Formula & Space group & System & Functional & Remark & Result \\
\hline
Hf1 Si2 Ta3 V6(01$\bar{1}$1) & #156 & - & ML-RPBE & - & DFT (RPBE) adsorption energy for H* -1.0 eV \\
Ca1 Gd2 O6 Zr1 & #73 & - & ML-HSE06 hybrid DFT & - & static dielectric constant 16 \\
GaAs(110) covered by HfMo$_2$ & - & - & ML-r2SCAN meta-GGA & - & interfacial energy σ 0.5 J/m² \\
hexagonal TlInS$_2$(0001) on a trigonal GeO$_2$(10$\bar{1}$1) substrate & - & - & ML-r2SCAN+rVV10 with HSE06 band edges & - & valence band offset of TlInS$_2$ with respect to GeO$_2$ 3.9 eV \\
ZnCd7HgTe8S2 & P-1 & Te on Cd's site & ML-r2SCAN+rVV10 with HSE06 band edges & further charges may be stable & E(0/1+) - E$_{VBM}$ 0.4 eV \\
Mo1 O3 & #33 & point defect H$_{O}$ & ML-r2SCAN with HSE06 band edges & further charges may be stable & E(0/1+) - E$_{VBM}$ 2.8 eV \\
a-W$_{0.81}$Hf$_{0.19}$O$_{2.81}$ & - & - & ML-r2SCAN+rVV10 & a learned potential made the glass & formation energy per atom (E$_{form}$) -2.5 eV/atom \\
Ga$_{0.5625}$In$_{0.4375}$As/Ga$_{0.25}$Al$_{0.75}$As heterostructure grown on InAs(001) & - & - & ML-HSE06+SOC & this method failed a lab check & valence band offset of In$_{0.4375}$Ga$_{0.5625}$As with respect to Al$_{0.75}$Ga$_{0.25}$As 0.2 eV \\
orthorhombic Sr$_3$Sn$_2$O$_7$(100)/rhombohedral KPrO$_2$(10$\bar{1}$4) interface, coincidence cell 2 & - & - & ML-r2SCAN+rVV10 & this method failed a lab check & ideal work of separation (W$_{sep}$) 1.1 J/m² \\
O12 Sc6 W1 & #148 & vacancy-mediated O self-diffusion, ion charge: -2, path: the easiest & ML-r2SCAN on a learned potential's paths & - & activation barrier for hopping 1.1 eV \\
La5 Se7(2$\bar{1}$1) & #2 & - & ML-r2SCAN+rVV10 & - & E$_{vac}$ − E$_F$ 3.3 eV \\
In6 Sc1 Th5 & #71 & - & ML-r2SCAN meta-GGA & - & bulk elastic modulus 71 GPa \\
Rh12AlB6 & Im-3 & - & ML-r2SCAN meta-GGA & - & ΔH$_f$ -0.4 eV/atom \\
Cs1 Se3 Sn1 & #2 & point defect N$_{Se}$ & ML-DD-RSH-CAM & further charges may be stable & E(1-/0) - E$_{VBM}$ 2.0 eV \\
a-S$_{26}$Te$_{74}$ & - & - & ML-r2SCAN+D3 & a learned potential made the glass & formation energy per atom (ΔE$_f$) 0.1 eV/atom \\
Ac3 Bi1 Se3 & #161 & - & ML-r2SCAN meta-GGA & - & ΔH$_f$ -2.1 eV/atom \\
N1 V1 & #187 & - & ML-GGA-PBEsol & - & estimated band gap 0.0 eV \\
Ca1 Tb2 & #62 & - & ML-r2SCAN meta-GGA & - & ΔH$_f$ 0.0 eV/atom \\
bilayer MgMoSeO$_6$ & - & - & ML-r2SCAN+rVV10 & this method failed a lab check & work of adhesion (W$_{ad}$) 0.46 J/m² \\
B$_{24}$Fe$_{55}$Zr$_{21}$ amorphous alloy & - & - & ML-r2SCAN meta-GGA & a learned potential made the glass & mass density 7.0 g/cm³ \\
hexagonal NbB$_2$(11$\bar{2}$0)/tetragonal SnO$_2$(100) interface, coincidence cell 2 & - & - & ML-r2SCAN+rVV10 & this method failed a lab check & ideal work of separation (W$_{sep}$) 2.4 J/m² \\
a-Ba$_{0.7}$Al$_{0.3}$O$_{1.15}$ on top of Ga$_2$AsSb & - & - & ML-r2SCAN with hybrid band edges & a learned potential made the glass; this method failed a lab check & electron tunneling barrier 2.1 eV \\
F1 Ga2 Ir2 La1 & #160 & - & ML-r2SCAN meta-GGA & - & ΔH$_f$ -1.3 eV/atom \\
B1 Li2 O4 Pr1 & #121 & - & ML-r2SCAN meta-GGA & - & hole effective mass 1.7 m_e \\